Machine-learning estimates, not calculations

Nb on Zn's site next to interstitial H in cubic ZnSe was studied in surrogate HSE06, where its binding energy of the pair in charge state 0 equals 0.99 eV.
Within ML-HSE06, a nearest-neighbor pair of substitutional In on the Zr sublattice and Ag in place of one Hf atom in HfZrO4 (Pc) (an ordered alloy) is found to have a binding energy (positive if they attract) (between neutral defects) of 0.75 eV.
Within surrogate HSE06, a nearest-neighbor pair of a Li atom occupying a W site and C in place of one S atom in bulk 2H-WS2 is found to have a neutral-state association energy of 1.41 eV.
Within ML-HSE06, Te occupying one Ge site in the first coordination shell of Sn substituting for Ge in germanium is found to have a Fermi-level-dependent binding energy at mid-gap of 0.06 eV.
Within ML-HSE06, one Ca atom in place of a host Al atom as a nearest neighbour of the Ag-on-Al substitution in wurtzite AlN is found to have an energy released by the reaction Ag_Al(-1) + Ca_Al(-1) → Ag_Al–Ca_Al(-2) of -0.21 eV.
Within surrogate HSE06, a nearest-neighbor pair of interstitial nitrogen and substitutional zirconium on the oxygen sublattice in monoclinic ZrO2 is found to have a binding energy of the 0 complex of 2.57 eV.
A complex of Al replacing a Ti atom and Ga at a Sr site in tetragonal SrTiO3 was studied in surrogate HSE06, where its binding energy of the pair in charge state +2 equals 0.25 eV.
W occupying one Hf site paired with substitutional Nb on the Hf site at nearest-neighbour distance in monoclinic HfO2 (P21/c) was studied in surrogate HSE06, where its binding energy of the -2 complex equals -0.12 eV.
The nearest-neighbour configuration of substitutional Zn on the In site and Mn at a site normally held by In in bixbyite In2O3 was studied in ML-HSE06, where its complex binding energy, Mn_In(+1) + Zn_In(-1) → Mn_In–Zn_In(0) equals 0.59 eV.
Within ML-HSE06, Zr occupying one Ti site adjacent to Ge occupying one Ti site in anatase (TiO2) is found to have a pair binding energy at total charge 0 of -0.01 eV.
Hf occupying one Al site directly beside the B-on-Al substitution in α-Al2O3 (R-3c) was studied in ML-estimated HSE06, where its charge-neutral pair binding energy equals 0.9 eV.
Be at a Ga site next to Ti at a Ga site in zinc-blende GaP was studied in ML-predicted HSE06, where its energy lowering upon pairing, Be_Ga(-1) + Ti_Ga(+1) → Be_Ga–Ti_Ga(0) equals 0.38 eV.
Within ML-predicted HSE06, interstitial Be adjacent to Sb substituting for Ga in crystalline InGaZnO4, with Ga and Zn ordered in rows is found to have a complex binding energy for total charge +2 of -0.68 eV.
The first-neighbour pair formed by an interstitial Li atom and the H interstitial in β-Ga2O3 was studied in ML-predicted HSE06, where its binding energy (positive if they attract) (between neutral defects) equals 0.03 eV.
Within ML-HSE06, Pd in place of one Si atom next to a Si interstitial in diamond cubic Si (Fd-3m) is found to have a complex binding energy with E_F at mid-gap of 2.3 eV.
Within estimated HSE06 hybrid DFT, the complex formed by a Si substitutional on Ga and vanadium in an interstitial position in CuAu-I ordered In<sub>0.5</sub>Ga<sub>0.5</sub>As (an ordered alloy) is found to have a binding energy (positive means attraction) for Si<sub>Ga</sub> (q = +1) + vanadium<sub>i</sub> (q = +1) + 2 e⁻ → (Si<sub>Ga</sub>–vanadium<sub>i</sub>) (q = 0) of 0 eV.
An extra Co atom between lattice sites paired with a single O vacancy at nearest-neighbour distance in rutile SnO2 was studied in ML-predicted HSE06, where its binding energy associated with v_O(+2) + Co_i(+3) → v_O–Co_i(+5) equals -1.73 eV.
Within estimated HSE06, substitutional B on the Si sublattice next to a Si vacancy in β-Si3N4 is found to have an association energy for B_Si(-1) + v_Si(0) → B_Si–v_Si(-1) of 0.75 eV.
An As vacancy beside Al substituting for Ga in zinc-blende GaAs was studied in ML-predicted HSE06, where its binding energy (positive if they attract) (Al_Ga(0) + v_As(+1) → Al_Ga–v_As(+1)) equals 0.21 eV.
The O monovacancy directly beside the O monovacancy in ceria (CeO2) (Fm-3m) was studied in estimated HSE06, where its binding energy of the pair in charge state +4 equals -0.55 eV.
The Al_C-F_i complex in cubic diamond (C) was studied in estimated HSE06, where its binding energy associated with Al_C(0) + F_i(-1) → Al_C–F_i(-1) equals 1.35 eV.
The Cu_i defect next to one Na atom in place of a host Si atom in α-quartz SiO2 was studied in ML-predicted HSE06, where its stabilization energy of the pair in Na_Si(-1) + Cu_i(+1) → Na_Si–Cu_i(0) equals 3.19 eV.
Within surrogate HSE06, interstitial Mn next to interstitial O in zinc-blende ZnTe is found to have a binding energy (positive if they attract) (Mn_i(+2) + O_i(0) → Mn_i–O_i(+2)) of 0.33 eV.
A single Mg atom replacing Ga in the first coordination shell of interstitial K in zinc-blende GaSb (F-43m) was studied in ML-predicted HSE06, where its binding energy (positive if they attract) (Mg_Ga(-1) + K_i(+1) → Mg_Ga–K_i(0)) equals 0.37 eV.